Neural-network predictions for materials that may not exist (not calculations):

ML-HSE06 run on rooseveltite (bismuth arsenate), point defect Nb_{Bi} (remark: further charges may be stable) finished: (+1/0) charge transition level above the VBM = 2.98 eV
ML-DD-RSH-CAM run on AgCuCdSiTe4 (space group I-4), Br on Te's site (remark: further charges may be stable) finished: (+1/0) charge transition level above the VBM = 1.27 eV